Formula & Functional & Remark & Electron barrier [eV] \\
\hline
Nb(100) [Im-3m]/Nb2O5(001) [C2/c] & ML-r²SCAN+rVV10 with HSE06 band edges & this method failed a lab check & 0.32 \\